# Properties predicted by machine learning for real and hypothetical materials (not simulated directly)

Calculations on Mg on GaAs(110) with ML-r2SCAN meta-GGA yield an interfacial energy σ of -0.2 J m-2.

With ML-r2SCAN meta-GGA, we obtain for Zr2Rh on GaN(000-1) an interfacial energy σ of -1.4 J m-2.

With ML-r2SCAN meta-GGA, we obtain for CoAl on ZnSe(001) an interfacial energy σ of 1.2 J m-2.

With ML-r2SCAN meta-GGA, we obtain for AuAl2 on Ge(001) an interfacial energy σ of 0.9 J m-2.

With ML-r2SCAN meta-GGA, we obtain for ZrGe on GaN(000-1) an interfacial energy σ of 0.9 J m-2.

With ML-r2SCAN meta-GGA, we obtain for ZrW2 on BeTe(001) an interfacial energy σ of 0.8 J m-2.

Calculations on ZrZn on InP(001) with ML-r2SCAN meta-GGA yield an interfacial energy σ of -0.6 J m-2.

With ML-r2SCAN meta-GGA, we obtain for Tb on BAs(110) an interfacial energy σ of -2.6 J m-2.